# A fitted model's guesses (not calculations)

With ML-HSE06, we obtain for Cl2CuH4O2Si4(001) [C2/m] (from the bulk band edges) an ionization potential (IP) of 6.56 eV. With ML-HSE06, we obtain for orthorhombic BaS3V(010) (from the bulk band edges) an ionization potential (IP) of 4.65 eV. With ML-HSE06, we obtain for AuInO5Zn3(010) [P21/m] (from the bulk band edges) an ionization potential (IP) of 5.55 eV. With ML-r²SCAN, we obtain for the (101) surface of Ba2GaTaO6 [I4/m] (from the bulk band edges) an ionization potential (IP) of 4.90 eV.